amorphous HoScO<sub>3</sub> on top of GaN was studied in ML-r2SCAN with hybrid band edges (remark: a learned potential made the glass; this method failed a lab check; 4f levels left out), where its electron injection barrier equals 1.53 eV.